Estimated by a model fitted to DFT

Task: estimate the ML-estimated r2SCAN+rVV10 result for rhombohedral Bi3Se4(0001) covered by titanium disilicide (021) (Cmcm).
Answer: interface separation energy 1.16 J m-2

Q: What does ML-estimated r2SCAN+rVV10 give for orthorhombic dicobalt silicide (001) covered by body-centered tetragonal indium(001)?
A: The interface separation energy is 2.33 J m-2.

Q: What does ML-estimated r2SCAN+rVV10 give for layered lithium niobite (0001) covered by cubic hafnium oxide (110)?
A: The interface separation energy is 1.73 J m-2.

Task: estimate the ML-estimated r2SCAN+rVV10 result for the dimolybdenum boride (101)/barium(110) interface (remark: this method has passed no lab check, and failed one on pairs that react).
Answer: work of interfacial separation per unit area 2.06 J m-2

Task: estimate the ML-estimated r2SCAN+rVV10 result for I4/mcm Ta2Si(211) on Fm-3m LiCl(100) (remark: this method failed a lab check: work of separation).
Answer: interface separation energy 0.42 J m-2

Q: What does ML-estimated r2SCAN+rVV10 give for rhombohedral NaTmS2(0001) covered by tetragonal molybdenum disilicide (110) (remark: this method failed a lab check: work of separation)?
A: The interface separation energy is 0.38 J m-2.

Task: estimate the ML-estimated r2SCAN+rVV10 result for cubic cobalt disilicide (111) covered by D022 NbGa3(101).
Answer: interface separation energy 2.82 J m-2

Task: estimate the ML-estimated r2SCAN+rVV10 result for rhombohedral RbHoS2(11-20) covered by orthorhombic zirconium pentatelluride (010) (remark: this method failed a lab check: work of separation).
Answer: interface separation energy 0.3 J m-2